| Crystal | Symmetry | Method | Result |
|---|---|---|---|
| CsAuBr4 | P21/c | ML-r2SCAN+rVV10 shifted to the HSE06 gap | onset of direct absorption at 10 per μm 2.4 eV |
| Ca6Sc4CuAs12Rh | P-42m | ML-r2SCAN+rVV10 | lowest plasmon 16 eV |
| CoZnAuF6 | C2/c | ML-r2SCAN shifted to the HSE06 gap | onset of direct absorption at 1 per μm 2.1 eV |
| LaNiBi2 | P4/nmm | ML-r2SCAN+rVV10 | cohesive energy 4.2 eV/atom |
| Bi2CdO4 | I41/amd | ML-r2SCAN | vibrational free energy (100 K) 43 meV/atom |
| SrPtAl3 | P21 | ML-r2SCAN | density 5.8 g/cm³ |
| Y2C2Se | C2/c | ML-r2SCAN | interband ε2 (5 eV) 5.7 |
| Sr5Mn3Zn2Ge5 | P2 | ML-r2SCAN+rVV10 | lowest plasma frequency 0.4 eV |